amorphous As11Sb4Si14Se35Te36 by ML-r2SCAN+D3 (remark: a learned potential made the glass) -> formation energy per atom (ΔE<sub>f</sub>) -0.09 eV/atom